Output of a DFT surrogate for real and hypothetical materials:

compound; space group; theory; solar absorptance at zero transmittance [%]
ZrVRu4Pt2; Fm-3m; ML-DFT-r2SCAN; 30
Sc2Pt4GaMn; Fd-3m; ML-DFT-r2SCAN; 36
La2IrPdSi4; Amm2; ML-DFT-r2SCAN; 45
Sr2NbSnP3Pd4; P1; ML-DFT-r2SCAN; 52
SbAsSe; P4/nmm; ML-DFT-r2SCAN; 33
La3Rh2Au2Ge4; Immm; ML-DFT-r2SCAN; 50
Sc4Pd2AgZn; R-3m; ML-DFT-r2SCAN; 40
Ni3HgAs3P; R-3m; ML-r2SCAN+rVV10; 42